Estimated by a model fitted to DFT

[ML-estimated r2SCAN+rVV10] MAX-phase V₂GaC(0001) on top of cubic Mo₃Ge(100): work of separation = 4.9 J/m^2